Estimated by a model fitted to DFT

BAs in F-43m, Ti migration by the vacancy mechanism, zinc-blende, on B's site, paired with a vacancy of B, charge -2 by ML-r2SCAN → migration barrier 3.69 eV
magnesium monoxide, pair made of La on the Mg site and Te on the O site by ML-HSE06 (remark: shallow levels aren't counted) → trap level E_t − E_v (+4/+3) 0.08 eV
gallium monoarsenide, pair made of Be on the Ga site and La on the Ga site by ML-HSE06 → binding energy of the complex for Fermi energy at the conduction band edge (> 0 is attractive) 0.21 eV
Si in Fd-3m, Ag migration by the interstitial mechanism, diamond-cubic, charge 0 by surrogate HSE06 → migration barrier 0.36 eV
bixbyite diindium trioxide in Ia-3, pair made of Ti on the In site and Y on the In site by ML-estimated HSE06 → binding energy of the complex for Fermi level at the host's own trapped hole's level (> 0 is attractive) 0.1 eV
gallium mononitride, pair made of Na on the Ga site and Sn on the Ga site by estimated HSE06 → binding energy of the complex for Na_Ga (q = -1) + Sn_Ga (q = +1) → (Na_Ga–Sn_Ga) (q = 0) (> 0 is attractive) 0.6 eV
2H-WS2 in P63/mmc, F on S's site next to interstitial Cu by ML-predicted HSE06 → binding energy of the complex for F_S (q = 0) + Cuᵢ (q = +1) → (F_S–Cuᵢ) (q = +1) (> 0 is attractive) 0.22 eV
Y2O3 in Ia-3, Ti migration by the interstitial mechanism, bixbyite, charge +3 by estimated r2SCAN → migration barrier 1.95 eV